Estimates for ideal, clean interfaces

Task: estimate the surrogate r2SCAN+rVV10 result for cobalt(0001)/La-terminated lanthanum oxyorthosilicate (010) (X1 oxyorthosilicate structure) (remark: this method failed a lab check: a work of adhesion's change between two substrates).
Answer: reversible work per unit area to separate the interface into two free surfaces 1.2 J/m^2

Q: What does surrogate r2SCAN+rVV10 give for silver gallium telluride (101) (I-42d)/yttrium platinum antimonide (100) (F-43m)?
A: The work per unit area to separate the interface into two free surfaces is 1.2 J/m^2.

Q: What does surrogate r2SCAN+rVV10 give for Pd7Se4(100) (P21212)/rubidium chloride (100) (Fm-3m) (remark: this method failed a lab check: work of separation)?
A: The work per unit area to separate the interface into two free surfaces is 0.5 J/m^2.

Task: estimate the surrogate r2SCAN+rVV10 result for zirconium monogermanide (110) (Pnma)/zinc phosphide (100) (P42/nmc) (remark: this method failed a lab check: work of separation).
Answer: work per unit area to separate the interface into two free surfaces 1.7 J/m^2

Q: What does surrogate r2SCAN+rVV10 give for copper(110) (Fm-3m)/Ag3AsSe3(11-20) (R3c) (remark: this method failed a lab check: work of separation)?
A: The work per unit area to separate the interface into two free surfaces is 1.8 J/m^2.

Q: What does surrogate r2SCAN+rVV10 give for PtTe(0001) (R-3m)/cadmium silicon arsenide (110) (I-42d) (remark: this method failed a lab check: work of separation)?
A: The work per unit area to separate the interface into two free surfaces is 0.3 J/m^2.

Q: What does surrogate r2SCAN+rVV10 give for Cr3C(011) (Pnma)/CuAu(110) (P4/mmm)?
A: The work per unit area to separate the interface into two free surfaces is 3.7 J/m^2.

Q: What does surrogate r2SCAN+rVV10 give for P-62m Pd2Si(10-10) on P63/mmc SrIn2P2(0001) (remark: this method failed a lab check: work of separation)?
A: The work per unit area to separate the interface into two free surfaces is 2.3 J/m^2.

Q: What does surrogate r2SCAN+rVV10 give for YZn(111) (Pm-3m)/Ba2ZrO4(001) (I4/mmm) (remark: this method failed a lab check: work of separation)?
A: The work per unit area to separate the interface into two free surfaces is 1.5 J/m^2.

Q: What does surrogate r2SCAN+rVV10 give for Fm-3m Pd(110) on Fd-3m Ge(100) (remark: this method failed a lab check: work of separation)?
A: The work per unit area to separate the interface into two free surfaces is 4.3 J/m^2.

Task: estimate the surrogate r2SCAN+rVV10 result for strontium(10-11) (P63/mmc)/scandium trialuminide (100) (Pm-3m).
Answer: work per unit area to separate the interface into two free surfaces 1.7 J/m^2

Task: estimate the surrogate r2SCAN+rVV10 result for palladium diarsenide (100) (Pa-3)/indium(101) (I4/mmm).
Answer: work per unit area to separate the interface into two free surfaces 1.4 J/m^2

Task: estimate the surrogate r2SCAN+rVV10 result for Y3Ge4(001) (Cmcm)/niobium nitride (10-11) (P-6m2).
Answer: work per unit area to separate the interface into two free surfaces 3.1 J/m^2

Task: estimate the surrogate r2SCAN+rVV10 result for LiGa(110) (Fd-3m)/tungsten disilicide (101) (I4/mmm).
Answer: work per unit area to separate the interface into two free surfaces 1.9 J/m^2

Q: What does surrogate r2SCAN+rVV10 give for dicobalt boride (110) (I4/mcm)/ruthenium aluminide (110) (Pm-3m)?
A: The work per unit area to separate the interface into two free surfaces is 4.4 J/m^2.

Task: estimate the surrogate r2SCAN+rVV10 result for gallium(III) selenide (010) (Cc)/yttrium scandate (100) (Pnma).
Answer: work per unit area to separate the interface into two free surfaces 1.1 J/m^2